Values estimated by a neural network (not calculations):

ML-r2SCAN+rVV10 run on KNa2BP2 in P-1, for T = 300 K finished: lattice thermal conductivity without isotope scattering = 1.02 W/(m K)
ML-r²SCAN run on MgNiGe2O6 in R3, for T = 300 K finished: lattice thermal conductivity without isotope scattering = 15.9 W/(m K)
ML-r²SCAN run on TlGaO2 in R-3m finished: average LTC at 300 K excluding isotope scattering, from r2SCAN Boltzmann transport calculations = 6.5 W/(m K)
ML-r2SCAN+U run on MnMoSeO6 in P2_12_12, for T = 300 K finished: lattice thermal conductivity without isotope scattering = 1.51 W/(m K)
ML-r2SCAN+U run on ZnMnF4 in P2_1/c, for T = 300 K finished: lattice thermal conductivity without isotope scattering = 5.0 W/(m K)
ML-r²SCAN run on YAsP4 in P2_1/m finished: average LTC at 300 K excluding isotope scattering, from r2SCAN Boltzmann transport calculations = 8.4 W/(m K)
ML-r²SCAN run on RaSrSi2W2N8 in P63, temperature: 300 finished: average LTC at 300 K excluding isotope scattering, from r2SCAN Boltzmann transport calculations = 1.69 W/(m K)
ML-r²SCAN run on Na3ScPu2S6 in C2/m, at 300 K finished: lattice thermal conductivity without isotope scattering = 2.81 W/(m K)
ML-r²SCAN run on Na2LiTcNb2O6 in Cmcm finished: average LTC at 300 K excluding isotope scattering, from r2SCAN Boltzmann transport calculations = 15.2 W/(m K)
ML-r²SCAN run on AgGaSi2P4 in I-4, temperature: 300 finished: average LTC at 300 K excluding isotope scattering, from r2SCAN Boltzmann transport calculations = 10.5 W/(m K)
ML-r²SCAN run on RuV2O7 in P-1, for T = 300 K finished: lattice thermal conductivity without isotope scattering = 6.6 W/(m K)
ML-r²SCAN run on Zn8(SO)(O2)7 in R3, for T = 300 K finished: lattice thermal conductivity without isotope scattering = 2.92 W/(m K)
ML-r²SCAN run on Sn2GeO6 in P42/mnm, at 300 K finished: lattice thermal conductivity without isotope scattering = 28.0 W/(m K)
ML-r2SCAN+rVV10 run on KGaTe2 in I4/mcm finished: average LTC at 300 K excluding isotope scattering, from r2SCAN Boltzmann transport calculations = 2.03 W/(m K)
ML-r2SCAN+rVV10 run on Mg3Ga2Hg3Sb2S6 in P4nc, for T = 300 K finished: lattice thermal conductivity without isotope scattering = 1.60 W/(m K)
ML-r²SCAN run on HgGa2S4 in I-4, for T = 300 K finished: lattice thermal conductivity without isotope scattering = 2.52 W/(m K)
ML-r2SCAN+rVV10 run on Al2GeTe in P-3m1, for T = 300 K finished: lattice thermal conductivity without isotope scattering = 19.2 W/(m K)
ML-r2SCAN+rVV10 run on Sc3Ga3B2Te9Se2 in Cmc2_1 finished: average LTC at 300 K excluding isotope scattering, from r2SCAN Boltzmann transport calculations = 3.6 W/(m K)
ML-r²SCAN run on Zr3PbO8 in Pm, temperature: 300 finished: average LTC at 300 K excluding isotope scattering, from r2SCAN Boltzmann transport calculations = 4.2 W/(m K)
ML-r²SCAN run on Cs2Sc2GaB24N33 in C2/c finished: average LTC at 300 K excluding isotope scattering, from r2SCAN Boltzmann transport calculations = 14.7 W/(m K)
ML-r2SCAN+rVV10 run on K2CeCl8 in P-1, for T = 300 K finished: lattice thermal conductivity without isotope scattering = 0.52 W/(m K)
ML-r2SCAN+rVV10 run on Al16Sb5As11 in Cc finished: average LTC at 300 K excluding isotope scattering, from r2SCAN Boltzmann transport calculations = 29.1 W/(m K)
ML-r2SCAN+U run on LaFeO3 in Pnma, for T = 300 K finished: lattice thermal conductivity without isotope scattering = 4.9 W/(m K)
ML-r²SCAN run on MgSnAsP in I212121 finished: average LTC at 300 K excluding isotope scattering, from r2SCAN Boltzmann transport calculations = 14.1 W/(m K)